ZnO(0001)/Cd interface
functional: ML-r2SCAN meta-GGA
interface energy: 0.69 J/m²

ZnO(000-1)/HfRh interface
functional: ML-r2SCAN meta-GGA
interface energy: -3.43 J/m²